Machine-learning estimates, not calculations

a film of Bi(0001) on MoB2(10-14) was studied in estimated r2SCAN+rVV10, where its separation work equals 1.06 J/m².
a film of V(100) on Zn2SnO4(010) [spinel (110)] was studied in estimated r2SCAN+rVV10 (remark: this method failed a lab check: work of separation), where its separation work equals 4.24 J/m².